These calculated values have been blurred a little, so none is exact

β-Ga2O3, N replacing an O atom beside Fe in place of one Ga atom; approximate HSE06; binding energy (positive if they attract) (Fermi level at the conduction band's bottom): -0.39 eV
diamond cubic Si, single H interstitial with Ag occupying one Si site as its nearest neighbour; approximate HSE06; pair binding energy (Ag_Si(0) + H_i(-1) → Ag_Si–H_i(-1)): 1.41 eV
α-Al2O3, Cl at a site normally held by O paired with N on the O sublattice at nearest-neighbour distance; approximate HSE06 (remark: Cl_O–N_O(+4) may not be converged; the host may rearrange around Cl_O–N_O(+4); N_O(+4) may not be converged); binding energy with the Fermi level at the valence band's top: -0.74 eV
Hf0.5Zr0.5O2 in hafnia's polar orthorhombic form, with Hf and Zr in alternate (001) planes, Al_Hf-Ta_Hf pair; approximate HSE06; pair binding energy at total charge -2: 0 eV
molybdenite (MoS2) in P63/mmc, single P atom replacing S and substitutional F on the S site on neighbouring sites; approximate HSE06; binding energy (positive if they attract) (F_S(+1) + P_S(-1) → F_S–P_S(0)): 0.55 eV
zinc-blende GaAs, B_Ga-Se_As pair; approximate HSE06; binding energy, neutral complex from neutral partners: -1.06 eV
hexagonal La2O3, single Hf atom replacing La next to Si at a site normally held by La; approximate HSE06 (remark: the host may rearrange around Hf_La–Si_La(+4)); binding energy (attraction positive) for Hf_La(+1) + Si_La(+1) + 2 h⁺ → Hf_La–Si_La(+4): 0.89 eV
4H-SiC, oxygen in place of one carbon atom paired with titanium substituting for silicon; approximate HSE06; complex binding energy with E_F at the conduction band's bottom: 1.99 eV